Estimates, from a fitted model

For each compound: ML-estimated Debye temperature θ_D [K]; ML-estimated ΔH_f [eV/atom]
AlSiMo 591, -0.44
Zr3InGa3CuPd6 255, -0.73
KNdGeTe4 143, -0.9
Ca2Sn3Pd (#191) 240, -0.71
Ba2YNi0.75Cu2.25O6.85 394, -2.2
Na0.21Ca0.79Cu3Ru4O12 (#204) 516, -1.3
H6C2SeBrN3O 225, -0.28
In2O 215, -0.9
KRe2Se6 154, -0.49
Na4Tb2Te5 184, -1.3
LaGa3Pd 279, -0.76
Cr3Ga2 437, -0.12
Mg4Pd7Si6 (Im-3m) 350, -0.67
CeV6Sn6 372, -0.29
Li0.88Ta3O0.29N3.71 401, -1.3
Na5Sn 214, -0.20
Ir0.6432Gd0.0268S2 353, -0.51
SmNi2H 293, -0.43
Hf0.96Zr0.04N0.97F0.01 436, -1.9
Ga(NiSe)2 243, -0.46
BTe2S 180, -0.16
SrDyMg4O7 (P31c) 562, -3.2
EuAu2 156, -0.75
LuCu4P 300, -0.47
Ti0.8In0.2 366, -0.16
DyFe1.08Pt1.92 238, -0.79
LuSnPd 249, -0.9
Ti1.2Ge0.8N2O 520, -1.5
Sr8Ga9.37Si36.63 399, -0.22
HoPd4P1.97Ge0.03 262, -0.9
MnN4Cl2O6 221, -0.43
NdPd3Pt2 280, -0.57